compound & symmetry & theory & formation energy per atom [eV/atom] \\
\hline
KGeSe₃ & P1 & ML-r2SCAN & -0.70 \\